# Predictions of a model fitted to DFT for possibly hypothetical materials (not simulated directly)

With ML-r²SCAN+rVV10, we obtain for Rh(111) in contact with Ta3N5(011) (remark: this method failed a lab check) an ideal work of separation of 2.15 J m-2.